Estimated by a model fitted to DFT

According to estimated HSE06, a nearest-neighbor pair of zinc at an indium site and scandium substituting for indium in zinc-blende InP has a binding energy (positive if they attract) (Fermi level at the valence band's top) of -0.01 eV.
At the estimated r2SCAN level, vacancy-assisted Te on O sites (with V_O) carrying total charge 0 in HfO2 [P21/c] (monoclinic) shows a migration energy of 3.6 eV.